Rh(001)/Nb₂C(0001) / ML-r2SCAN+rVV10 (remark: this method failed a lab check) / ideal work of separation 6.22 J/m²
amorphous Ta₀.₆₄In₀.₃₆O₂.₁₄ / ML-r2SCAN+rVV10 (remark: a learned potential made the glass) / Young's modulus E 98 GPa
LaCaAuAs (No. 127) / ML-r2SCAN+rVV10 / shear elastic modulus 31.3 GPa
Ni₂Si(001) (Pnma) deposited on LiTaO₃(11-20) (R3c) / ML-r2SCAN+rVV10 with HSE06 band edges (remark: this method failed a lab check) / barrier height ΦBn 0.99 eV
Y₃CuO₆ (No. 206), (111)-oriented surface / ML-r2SCAN / specific surface energy 0.85 J/m²
La₂Mg₂Ti₃V₂O₁₆ (No. 12) / ML-r2SCAN+rVV10 / shear elastic modulus 61 GPa
interface between largely disordered Tl₃Ir and ZrO₂, interfacial oxygen 4.5 nm⁻² / ML-r2SCAN (remark: a learned potential made the glass; this method failed a lab check) / effective work function of the metal on the dielectric 4.82 eV
CaGa₂I₆ (No. 146) / ML-r2SCAN+rVV10 / Tr(κL)/3 of the isotopically pure material at 300 K (BTE, r2SCAN functional) 0.48 W/m-K
TiTa₂OP₄ (No. 63), (023)-oriented surface / ML-r2SCAN / specific surface energy 0.93 J/m²
P63/mmc Lu(0001) on Pca21 HfO2(100) / ML-r2SCAN+rVV10 with HSE06 band edges (remark: this method failed a lab check) / barrier height ΦBn 1.22 eV
amorphous As19Se70S11 / ML-HSE06 (remark: a learned potential made the glass) / estimated E_gap (excl. tail states) 2.22 eV
Be₆SiO₈ (No. 111), (100)-oriented surface, from the bulk band edges / ML-r2SCAN / ionization potential 7.92 eV
interface between Tc₃Ni and ZrO₂ / ML-r2SCAN (remark: a learned potential made the glass; this method failed a lab check) / effective work function of the metal on the dielectric 4.30 eV
Sr10Cd3TeAs8 (Cmc21) / ML-r2SCAN+rVV10 / Tr(κL)/3 of the isotopically pure material at 300 K (BTE, r2SCAN functional) 1.22 W/m-K
SrSe (No. 6) / ML-r2SCAN+rVV10 / hole effective mass mp* 0.78 m_0
PbRu15Te8S8 (C2), (22-1) surface / ML-r2SCAN / specific surface energy 0.80 J/m²
YAlTe₃ (No. 9), Te_Y defect / ML-r2SCAN+rVV10 with HSE06 band edges (remark: further charges may be stable) / transition level ε(0/-1) measured from the VBM 0.68 eV
ScLa (P63/mmc), Sc migration by the interstitial mechanism, path: the easiest / ML-r2SCAN+rVV10 on a learned potential's paths / diffusion barrier 0.29 eV
amorphous SiO2/HfO2 with an oxide layer of 75% Dy and 25% W / ML-r2SCAN (remark: a learned potential made the glass; this method failed a lab check; the HfO2 is largely crystalline) / threshold voltage shift ΔVth -0.265 V
EuSi2 on Si(001), with segregated Sb / ML-r2SCAN with HSE06 band edges (remark: this method failed a lab check) / barrier height ΦBn 0.42 eV
Na2Ga2SiP4 (P-421m), Cr on Si's site / ML-r2SCAN with HSE06 band edges (remark: further charges may be stable) / transition level ε(+1/0) measured from the VBM 0.17 eV
Al2SbP2PbO11 (Cmc21), at 300 K / ML-r2SCAN / lattice thermal conductivity without isotope scattering 1.79 W/m-K
ZrFeSi₂Ir₇W₄ (No. 107) / ML-HSE06 / estimated bandgap energy 0.00 eV
Na2Cr2TiS6 (C2/m), (001) surface / ML-r2SCAN / specific surface energy 0.49 J/m²
monolayer SnSe on TaC(100) / ML-r2SCAN+rVV10 / unrelaxed work of separation W_sep 0.85 J/m²
NaBa₇Mo₄V₄O₂₄ (No. 8) / ML-HSE06 / estimated bandgap energy 0.87 eV
BaNiScS₃ (No. 2) / ML-r2SCAN / effective mass of electrons 3.3 m_0
fcc Zn, dilute solid solution of niobium / ML-r2SCAN / solution enthalpy referenced to the pure solute element 0.27 eV
In0.125Ga0.875N/In0.1875Al0.0625Ga0.75N on GaN(0001) / ML-HSE06 + spin-orbit coupling (remark: this method failed a lab check) / valence band step from In₀.₁₈₇₅Al₀.₀₆₂₅Ga₀.₇₅N to In₀.₁₂₅Ga₀.₈₇₅N -0.02 eV
CsNaHfB₂Se₅ (No. 146), (10-17)-oriented surface / ML-r2SCAN / ionization potential 4.47 eV
Na4CuPdC12 (P4/mmm) / ML-HSE06 (remark: without LO-TO splitting) / maximum zone-center phonon frequency (no LO-TO splitting) 2049 1/cm
Mo₂N(101) (I4₁/amd) on HfS₂(0001) (P-3m1), coincidence cell 2 / ML-r2SCAN+rVV10 (remark: this method failed a lab check) / ideal work of separation 2.02 J/m²